Estimates, from a fitted model

Columns: ML-estimated highest optical phonon frequency [cm⁻¹]; ML-estimated formation enthalpy [eV atom⁻¹]; ML-estimated fusion temperature [kelvin]; ML-estimated bulk modulus [gigapascals]
CsCrS2 = 372 -1.15 1400 44.1
TaBi2 [C2/m, No. 12] = 172 -0.04 1200 80
Se4Br4O3 = 720 -0.38 400 12.9
LuCu3S3 = 327 -1.00 1400 80
Ru0.9Ir0.1O2 = 737 -1.07 1700 280
NbZrN = 554 -1.28 2500 198
LiAl9O14 = 922 -3.40 1900 175
P2RuO8 = 1253 -1.85 880 39.6
Mg0.55Ni0.45Fe2O4 = 694 -1.90 1800 178
Al12Zr = 347 -0.18 1100 82
Cs2Sn1.8Ge0.2O3 = 744 -1.63 1000 22.2
NaYSnF6 = 470 -3.36 930 50.0
Sr2Fe0.1Ni0.9TeO6 = 756 -2.27 1800 143
Rb2NiC2 = 1856 0.03 1100 31.0
SrY2CuO5 = 689 -3.08 2200 133
K3LiCr2O8 = 965 -2.08 990 29.5
Al3YBi4O12 [R32, No. 155] = 799 -2.39 1500 106
F4NaOV = 976 -2.82 600 22.3
Cs2Pd2WCl10 = 433 -1.27 600 13.0
EuIF = 250 -3.08 1200 35.0
Ti4PIrPd15 = 270 -0.59 1600 197
As2Hg2S5 = 397 -0.20 690 22.7
Cu4B2SeO6 = 1149 -1.31 1100 72
PbBrCl0.94H0.06 [Pnma, No. 62] = 364 -1.07 660 28.2
PdC2 = 1330 0.34 1400 136
MoBr3N = 897 -0.47 460 11.5
AgBi(GeSe3)2 [R-3, No. 148] = 300 -0.28 910 36.4
CsFe2O5 = 802 -1.50 1100 45.3
CaInO3 = 643 -2.40 1900 143
RbCoTe2 = 229 -0.55 1000 32.8
Ag4MgP2 = 311 -0.16 1000 75
SrTiTe3 = 248 -1.20 1300 35.5